ML-r2SCAN with HSE06's shift gives amorphous Si0.63Ca0.24Al0.13OxNy (N/(N+O) = 0.41) (remark: a learned potential made the glass; this method failed a lab check) an estimated Tauc band gap of 5.2 eV.
ML-r2SCAN+rVV10 predicts that bilayer NiSeO3 (remark: this method failed a lab check) has a separation energy per unit area of 0.34 J m⁻².
ML-r²SCAN gives Ba2Bi (space group I4/mmm) an estimated E_gap of 0.0 eV.
an ML model of the study of a defect (r2SCAN, against HSE06's band edges) predicts that the Co(i) defect in triclinic BiTaO4 (remark: further charges may be stable) has a defect formation energy E_f (EF at midgap, most favorable chemical potentials) of 1.2 eV.
ML-RPBE predicts that the (110) surface of MnScAlS4 (space group Imma) has a DFT-RPBE CH3 adsorption energy of 0.9 eV.
ML-HSE predicts that the O(F) defect in Ca2PF (space group #227) (remark: further charges may be stable) has a (0/-1) CTL above the VBM of 0.3 eV.
ML-r2SCAN+rVV10 predicts that Zn2InCr3S8 (space group #166) (absolute temperature 300 K) has an isotope-pure lattice thermal conductivity (LTC) of 13 W/(m·K).
ML-r2SCAN with HSE06 band edges gives the Hf(Si) defect in Ag2HfSiO5 (space group #194) (in the growth regime where the defect forms most readily) (remark: further charges may be stable) a formation energy with the Fermi level at midgap of 1.7 eV.
ML-r2SCAN+U+rVV10 and HSE06 predicts that CsWI6 (space group #15) has a high-frequency dielectric constant of 7.0.
ML-r2SCAN+rVV10 with HSE06 band edges predicts that F-43m AlAs(110) on P42/mnm CoF2(100) has a hole barrier from AlAs into CoF2 of 2.5 eV.
ML-DD-RSH-CAM predicts that As on Zn's site in ZnAl4As4Te (space group Cmc21) (remark: further charges may be stable) has a (+1/0) CTL above the VBM of 1.2 eV.
ML-r²SCAN predicts that SiAlPO<sub>x</sub> glass (Si:Al:P = 82:14:4) (remark: a learned potential made the glass) has a zero-frequency dielectric constant of 4.1.
ML-HSE predicts that the Nb(Hf) defect in HfO2 (space group #14) (remark: further charges may be stable) has a (+1/0) CTL above the VBM of 3.6 eV.
ML-r²SCAN gives Y2Ga2Ge (space group C2/m) a bare plasma frequency ωpl of 2.9 eV.
ML-r2SCAN+rVV10 predicts that amorphous SiO2-Al2O3-B2O3-SrO (24 mol% Al2O3, 13 mol% B2O3 and 12.3 mol% SrO, balance SiO2) (remark: a learned potential made the glass) has an E-modulus of 68 GPa.
ML-r²SCAN predicts that a (130) slab of CaYMg14 (space group #65) has an electron work function of 3.5 eV.
ML-r²SCAN predicts that TiNi2Ga on Ga2AsSb(110) has an interfacial energy σ of 0.7 J m⁻².
ML-r²SCAN gives amorphous Y2O3/Ta2O5/Al2O3-doped SiO2 (6.3 mol% Y2O3, 4.6 mol% Ta2O5 and 3.4 mol% Al2O3) (remark: a learned potential made the glass) an estimated energy gap including band tails of 4.3 eV.
ML-r2SCAN+rVV10 with HSE06 band edges gives F on S's site in Hg2CdZnSeS3 (space group P21) (remark: further charges may be stable) a (+1/0) CTL above the VBM of 1.2 eV.
ML-r2SCAN on a learned potential's paths gives S migration by the vacancy mechanism in NbS (space group P-62m) (path: the easiest) a diffusion energy barrier of 2.1 eV.
ML-HSE gives a (100) slab of Ca2Cd(BO3)2 (space group #12) (from the bulk band edges) an IP of 7.0 eV.
ML-r2SCAN+U gives YCl2 (space group #58) (absolute temperature 300 K) an isotope-pure lattice thermal conductivity (LTC) of 2.6 W/(m·K).
ML-r²SCAN gives Ca2Ni3PtSn4 (space group #115) a modulus of rigidity (G) of 25 GPa.
ML-r²SCAN predicts that Ti3Cu4MoO10 (space group #15) has a compression modulus of 149 GPa.
ML-r2SCAN+rVV10 gives amorphous Sc2O3-doped PbO (17.6 mol% Sc2O3) (remark: a learned potential made the glass) a ΔE_form of -2.0 eV atom⁻¹.
ML-HSE06 + spin-orbit coupling gives the ZnSe–In0.1875Al0.8125As0.4375P0.5625 heterointerface, coherently strained to (110)-oriented InP (remark: this method failed a lab check) an electron barrier from ZnSe into In0.1875Al0.8125As0.4375P0.5625 of 0.3 eV.
ML-r²SCAN predicts that MgTcRuB2 (space group #38) has an estimated E_gap of 0.0 eV.
ML-r2SCAN+rVV10 gives amorphous Zr63Si37 oxide (remark: a learned potential made the glass) a mass density ρm of 4.3 g/cm³.
ML-r²SCAN gives CaAl2SiN4 (space group #121) (remark: without LO-TO splitting) a top zone-centre optical mode of 877 1/cm.
ML-r²SCAN gives the LaPb3/AlGaN2(10-10) interface an interfacial energy σ of 0.7 J m⁻².
ML-HSE06 + spin-orbit coupling predicts that the In0.625Al0.375As0.9375P0.0625–Ga0.75In0.25Sb heterointerface, coherently strained to (110)-oriented GaSb (remark: this method failed a lab check) has an electron barrier from In0.625Al0.375As0.9375P0.0625 into In0.25Ga0.75Sb of 0.6 eV.
ML-r2SCAN+rVV10 with HSE06 band edges gives a Na(110) coating on lithium niobate-structured LiTaO3(10−10) a ΦBn of 0.4 eV.